Estimates, from a fitted model

% CuGaCdSe3: ML-estimated lattice thermal conductivity = 2.8 W/(m K)

% RbZnInSe3: ML-estimated lattice thermal conductivity = 1.0 W/(m K)